Surrogate-model predictions

According to ML-estimated HSE06, Cr migration by the interstitial mechanism in C in Fd-3m (diamond-cubic, charge +3) has a migration barrier of 2 eV.